## 6H-SiC(000-1)/RhGe interface
ML-r2SCAN with HSE06 band edges results
remark: this method failed a lab check
Ec − EF at the interface: 1.10 eV